formula; method; remark; result
a-Sb16Te84; an ML model of a learned potential; -; density ρ 6.06 g/cm³
bcc Li(110)/orthorhombic LaScO3(100), fit 2; ML-r²SCAN+rVV10; this method failed a lab check; work of interfacial separation 1.25 J/m2
AuGa2 on ZnSe(001); ML-r2SCAN meta-GGA; -; areal energy density of the interface 0.58 J/m2
1L phosphorene in contact with As(01-12); ML-r²SCAN+rVV10; -; unrelaxed work of separation W_sep 0.39 J/m2